Compound; Space group; System; Theory; Remark; Result
Mg2In2IrPd2Rh; #221; -; ML-r²SCAN; -; shear modulus μ 47.3 GPa
CuAlPtS4; I-4; Ga on Pt's site; ML-HSE06; further charges may be stable; acceptor ionization energy (-1/0) 0.22 eV
SrxCa1−xTiO3 (x = 0.5)/BiAlxSc1−xO3 (x = 0.25) heterojunction on a (001) LaIn0.75Lu0.25O3 substrate; -; -; an ML model of a dielectric-dependent hybrid with spin–orbit coupling; this method failed a lab check; band offset VBM(first layer) − VBM(second layer) -0.36 eV
Ca2TlPb5(010) surface; #55; -; ML-r²SCAN+rVV10; -; surface energy γ 0.63 J m-2